Estimated by a model fitted to DFT

Formula & Case & Functional & Result \\
\hline
α-Al2O3 & P atom occupying an O site next to Sc at an Al site & estimated HSE06 & binding energy, neutral complex from neutral partners 0.24 eV \\
monoclinic HfO2 & interstitial Cu beside Te on the O site & ML-predicted HSE06 & binding energy (positive if they attract) (between neutral defects) 0.78 eV \\